None of the values below was calculated or measured; each is a machine-learned estimate of what the named method would yield. Some random noise has been added.

Based on ML-predicted r2SCAN, the bulk-to-interface transfer energy (dopant energy at the best interface site minus that in the semiconductor) for Be substituting for Si at the interface of Si(111) with an overlayer of Mg (hcp) (remark: an idealized interface) is estimated at -1.4 eV.
For the B interstitial adjacent to a single Al interstitial in La2O3 (P-3m1), ML-predicted HSE06 gives the neutral-state binding energy as 1.43 eV.
Entry for the Cd(0001)/B-ended aluminium diboride-type ScB2(11-21) boundary decorated with a sheet density of 1.1e15 F atoms per cm² (remark: not checked against measurements): ML-predicted r2SCAN work of separation after relaxation = 0.1 J/m².
Our ML-predicted HSE06 estimate of the pair binding energy (neutral charge states, negative if unbound) for an interstitial Cl atom next to Bi on the O sublattice in Ga2O3 (C2/m) is 0.7 eV.
Next is Ge with one Al atom in an interstitial position sitting right next to the Ni_i defect (remark: all defects neutral), where ML-predicted HSE06 puts the defect-defect binding energy at 0.9 eV.
